# Values estimated by a neural network for possibly hypothetical materials

ML-r2SCAN run on amorphous Bi19.7La12.4Hf6.6O61.3 (remark: a learned potential made the glass) finished: static k value = 23
ML-r2SCAN run on amorphous Zn71Ir15Ga14 oxide (remark: a learned potential made the glass) finished: static k value = 13
ML-r2SCAN run on amorphous Ta17.8Bi12.2La3O67.1 (remark: a learned potential made the glass) finished: static k value = 24
ML-r2SCAN run on amorphous Hf24.5Zr10.5O54.5N10.4 (remark: a learned potential made the glass) finished: static k value = 23
ML-r2SCAN run on amorphous Al63V21Y12Zr4 oxide (remark: a learned potential made the glass) finished: static k value = 13
ML-r2SCAN run on amorphous Si33.2B3.2Al2.8Ca1.2O25N34.5 (remark: a learned potential made the glass) finished: static k value = 6.9
ML-r2SCAN run on amorphous Al18.5Si11.3B7.9O62.3 (remark: a learned potential made the glass) finished: static k value = 5.6
ML-r2SCAN run on amorphous AsSbSe (atomic ratio As:Sb:Se = 12:27:61) (remark: a learned potential made the glass) finished: static k value = 22
ML-r2SCAN run on amorphous Sr81Si11Al8 oxynitride with 10% N (remark: a learned potential made the glass) finished: static k value = 14
ML-r2SCAN run on amorphous Ga41In33Al26 oxide (remark: a learned potential made the glass) finished: static k value = 12
ML-r2SCAN run on amorphous Si46Te27Bi27 oxide (remark: a learned potential made the glass) finished: static k value = 12
ML-r2SCAN run on amorphous Si28.3Hf5O66.7 (remark: a learned potential made the glass) finished: static k value = 4.9
ML-r2SCAN run on amorphous B50Al26Si24 oxide (remark: a learned potential made the glass) finished: static k value = 4.3
ML-r2SCAN run on amorphous Hf20.5Y16Si4.5O29.5N29.5 (remark: a learned potential made the glass) finished: static k value = 21
ML-r2SCAN run on amorphous Al97Zr3 oxynitride with 33% N (remark: a learned potential made the glass) finished: static k value = 10
ML-r2SCAN run on amorphous Si25Na16.7O58.3 (remark: a learned potential made the glass) finished: static k value = 5.6
ML-r2SCAN run on amorphous Ti16.4Ta12.9Bi2.2O68.5 (remark: a learned potential made the glass) finished: static k value = 25
ML-r2SCAN run on amorphous Sn18.5In11.6Ga6.2O63.7 (remark: a learned potential made the glass) finished: static k value = 15
ML-r2SCAN run on amorphous S51Si34W15 oxide (remark: a learned potential made the glass) finished: static k value = 5.9
ML-r2SCAN run on amorphous Sc12.2Zr10.7Ti9.6K5.7O61.8 (remark: a learned potential made the glass) finished: static k value = 20
ML-r2SCAN run on amorphous Te21.4Ti9.7Ge1.3La1O66.5 (remark: a learned potential made the glass) finished: static k value = 23
ML-r2SCAN run on amorphous Bi19.3Ti14.1Al3.7O62.8 (remark: a learned potential made the glass) finished: static k value = 27
ML-r2SCAN run on amorphous Al40Bi30Mg30 oxide (remark: a learned potential made the glass) finished: static k value = 14
ML-r2SCAN run on amorphous Si62Zr25Al13 oxide (remark: a learned potential made the glass) finished: static k value = 6.8
ML-r2SCAN run on amorphous Sn13In11.4Zn9.8Sr6.5O59.3 (remark: a learned potential made the glass) finished: static k value = 15
ML-r2SCAN run on amorphous Ta17.9Ti9.7Te2.7O69.7 (remark: a learned potential made the glass) finished: static k value = 22
ML-r2SCAN run on amorphous Ba37.5Al5.2Y4.8O52.5 (remark: a learned potential made the glass) finished: static k value = 17
ML-r2SCAN run on amorphous Si16.5Al13.4Sr8.4O61.6 (remark: a learned potential made the glass) finished: static k value = 7.2
ML-r2SCAN run on amorphous La13.9Al13.1Hf10.1Zr5.1O31.2N26.6 (remark: a learned potential made the glass) finished: static k value = 21
ML-r2SCAN run on amorphous SiB0.194C1.839N0.194 (2.866 g/cc) (remark: a learned potential made the glass) finished: static k value = 14
ML-r2SCAN run on amorphous Al53Zn47 oxide (remark: a learned potential made the glass) finished: static k value = 10
ML-r2SCAN run on amorphous As30S45Se25 (remark: a learned potential made the glass) finished: static k value = 9